BaB$_2$Se$_2$S$_6$ in #2
functional: ML-r2SCAN+rVV10 shifted to the HSE06 gap
Δn (long-wavelength limit): 0.6